Zr<sub>4</sub>AsSe<sub>5</sub> (C2/m), neutral point defect V<sub>Se</sub>, selenium-rich environment / ML-r2SCAN meta-GGA / formation energy before geometry optimization: 3.6 eV
Zr4Ge2N (Fd-3m), neutral Zr vacancy, Zr-rich / ML-r2SCAN meta-GGA / formation energy before geometry optimization: 2.6 eV
ScHf5 (Cm), neutral Sc vacancy, Sc-rich / ML-r2SCAN meta-GGA / formation energy before geometry optimization: 2.9 eV
La3VWO6S3 (P63/m), neutral O vacancy, O-rich / ML-r2SCAN meta-GGA / formation energy before geometry optimization: 6 eV